# Learned estimates of DFT results for materials that may not exist (not simulated directly)

crystal; symmetry; functional; predicted band gap [eV]
K2Na14LiTl8Ag7F48; P21/c; ML-hybrid DFT (HSE06); 2.2
ZnSc2O4 spinel; -; ML-DD-RSH-CAM with spin-orbit coupling; 6.3
CrMo3O12; P31c; ML-DD-r2SCANH with spin-orbit coupling; 3.7
Y4CuSe3; R-3m; ML-hybrid DFT (HSE06); 0.0
Li3SrGaSe4; Pca21; ML-GW (G0W0@r2SCAN); 4.2
CdAl2SnAs4; I-4; ML-hybrid DFT (HSE06); 1.4
CuScSe2; R3m; ML-hybrid DFT (HSE06); 1.3
CoCrTe6; R-3; ML-hybrid DFT (HSE06); 0.0
C12H32ZnF2N4O4; P-1; ML-hybrid DFT (HSE06); 6.7
CaMgAs14S7O16; I4/mmm; ML-hybrid DFT (HSE06); 2.1
Ba4FeTi2O9; P21/c; ML-hybrid DFT (HSE06); 2.9
BiCu2S3O12; Cmm2; ML-hybrid DFT (HSE06); 3.2